At the ML-r2SCAN+rVV10 with HSE06 band edges level, a Cu-on-Zn substitution in ordered ZnTe$_{0.5}$Se$_{0.5}$ [P$\bar{4}$m2] (remark: further charges may be stable) shows a transition level ε(+/0) measured from the VBM of 0.01 eV. At the ML-HSE06 level, W on Ta's site in CsTaB2O6 [Pmn21] (remark: further charges may be stable) shows a transition level ε(+/0) measured from the VBM of 3.81 eV. At the ML-HSE06 level, the O vacancy in TiSc$_2$BaO$_6$ [R3] (remark: further charges may be stable) shows a transition level ε(+/0) measured from the VBM of 4.05 eV. At the ML-HSE06 level, an Al-on-Zn substitution in Zn$_2$BaAs$_2$ [P$\bar{3}$m1] (remark: further charges may be stable) shows a transition level ε(+/0) measured from the VBM of 0.85 eV. According to ML-r2SCAN+rVV10 with HSE06 band edges, the Au vacancy in AuBiS$_2$ [R$\bar{3}$m] (remark: further charges may be stable) has a transition level ε(+/0) measured from the VBM of 0.18 eV. At the ML-HSE06 level, the H vacancy in C$_{14}$H$_{20}$N$_2$S$_2$ [P$\bar{1}$] (remark: further charges may be stable) shows a transition level ε(+/0) measured from the VBM of 0.87 eV. At the ML-r2SCAN with HSE06 band edges level, a H-on-O substitution in Sc$_2$YLaO$_6$ [P4$_2$mc] (remark: further charges may be stable) shows a transition level ε(+/0) measured from the VBM of 4.54 eV. According to ML-DD-RSH-CAM, O vacancy in Ga16Sn7OsO32 [Cm] (remark: further charges may be stable) has a transition level ε(+/0) measured from the VBM of 1.22 eV. According to ML-r2SCAN with HSE06 band edges, a C-on-O substitution in AlFeO$_3$ [R$\bar{3}$] (remark: further charges may be stable) has a transition level ε(+/0) measured from the VBM of 2.45 eV. According to ML-r2SCAN with HSE06 band edges, O on P's site in ZnSnP2 [I-42d] (remark: further charges may be stable) has a transition level ε(+/0) measured from the VBM of 0.70 eV. According to ML-r2SCAN with HSE06 band edges, a native S interstitial in HgGeS$_2$ [Pmn2$_1$] (remark: further charges may be stable) has a transition level ε(+/0) measured from the VBM of 0.46 eV. At the ML-r2SCAN with HSE06 band edges level, interstitial H in LiSbF6 [R-3] (remark: further charges may be stable) shows a transition level ε(+/0) measured from the VBM of 5.78 eV.